These calculated values have been blurred a little, so none is exact

A silicon–tellurium defect pair (Si_Ga–Te_As) in gallium(III) arsenide was studied in approximate HSE06, where its E_CBM - E(2+/0) equals 0.58 eV.
A phosphorus–vacancy defect pair (P_Se–V_W) in 2H-tungsten diselenide in P63/mmc, no. 194 was studied in approximate HSE06 (remark: P_Se–v_W(0) can rearrange into a lower defect; P_Se–v_W can rearrange into a lower defect), where its E(0/-) - E_VBM equals 0.47 eV.
A carbon–silicon defect pair (C_N–Si_N) in beta-silicon nitride was studied in approximate HSE06 (remark: the host may rearrange around C_N–Si_N(+4); C_N–Si_N(+4) may not be converged; the host may rearrange around C_N–Si_N(+2)), where its E_CBM - E(4+/2+) equals 5.84 eV.
Within approximate HSE06, a gallium–magnesium defect pair (Ga_Si–Mg_Si) in α-quartz silicon dioxide in P3221, no. 154 is found to have a binding energy of the complex ((Ga_Si–Mg_Si) (q = -2) formed from Ga_Si (q = -1) + Mg_Si (q = -1), energy released on pairing) of -0.22 eV.
Y migration by the vacancy mechanism in GaSb in F-43m (zinc-blende, on Ga's site, paired with a vacancy of Ga, charge -3) was studied in approximate r2SCAN (remark: The lowest form's or the saddle's largest moves, in the smaller cell and then in HSE06, add up to over 0.8 Å, so HSE06's value is less sure), where its three-dimensional migration energy equals 2.16 eV.
Within approximate HSE06, N on O's site next to Si on Sc's site in cubic Sc2O3 in Ia-3 is found to have a binding energy of the complex ((N_O–Si_Sc) (q = +1) formed from N_O (q = 0) + Si_Sc (q = +1), energy released on pairing) of 0.75 eV.
Within approximate HSE06, an aluminum–aluminum defect pair (Al_Si–Al_Si) in zircon-type ZrSiO4 is found to have a binding energy of the complex (EF = Ev + Eg/2, energy released on pairing) of -0.44 eV.
A boron–gallium defect pair (B_C–Ga_Si) in 4H-silicon carbide was studied in approximate HSE06, where its E(-/2-) - E_VBM equals 1.76 eV.
Within approximate HSE06, Si vacancy in Si2N2O in Cmc21 (remark: the host may rearrange around v_Si(-2); v_Si(-3) may not be converged; v_Si can rearrange into a lower defect) is found to have an E(2-/3-) - E_VBM of 3.67 eV.
Within approximate HSE06, a germanium–nickel defect pair (Ge_Si–Ni_i) in silicon (remark: Ge_Si–Ni_i(0) is lower with its parts further apart) is found to have a binding energy of the complex ((Ge_Si–Ni_i) (q = 0) formed from Ge_Si (q = 0) + Ni_i (q = 0), energy released on pairing) of -0.06 eV.
Within approximate r2SCAN, diffusion of interstitial iron in rutile germania (triply positive, unpaired electrons: 1) (remark: By the program's test, r2SCAN's top is a crossing of two electronic states, and not a smooth saddle; If the spin changes on the way, to 3 unpaired electrons, the barrier in r2SCAN in the smaller cell could be as low as 1.03 eV; If the spin changes on the way, to 5 unpaired electrons, the barrier in r2SCAN could be as low as 0.42 eV; In HSE06 the form with 5 unpaired electrons is 0.19 eV lower, and its own barrier is 0.32 eV) is found to have a migration energy along [0 0 1] of 1.95 eV.
Diffusion of interstitial tantalum in germanium (singly positive, unpaired electrons: 2) was studied in approximate HSE06, where its three-dimensional migration energy equals 1.31 eV.
Sn on In's site next to a vacancy of In in zinc-blende InP in F-43m was studied in approximate HSE06 (remark: Sn_In–v_In(0) can rearrange into a lower defect; Sn_In–v_In can rearrange into a lower defect; v_In can rearrange into a lower defect), where its binding energy of the complex ((Sn_In–V_In) (q = 0) formed from Sn_In (q = +1) + V_In (q = -1), energy released on pairing) equals 0.44 eV.
Within approximate HSE06, Al on Mg's site next to B on Mg's site in MgO in Fm-3m (remark: Al_Mg–B_Mg can rearrange into a lower defect) is found to have a binding energy of the complex (EF = Ev + Eg/2, energy released on pairing) of -0.02 eV.
Within approximate r2SCAN, diffusion of interstitial bromine in zinc(II) oxide (singly positive) (remark: In r2SCAN a form with the displaced host atom further from the guest, or the host further rearranged, lies up to 0.2 eV below the lowest compact form) is found to have a migration energy in the (0 0 1) plane of 0.78 eV.
Within approximate HSE06, a vacancy–hydrogen defect pair (V_Al–H_i) in sapphire (aluminum oxide) (remark: v_Al can rearrange into a lower defect) is found to have a binding energy of the complex ((V_Al–H_i) (q = -1) formed from V_Al (q = -2) + H_i (q = +1), energy released on pairing) of 2.36 eV.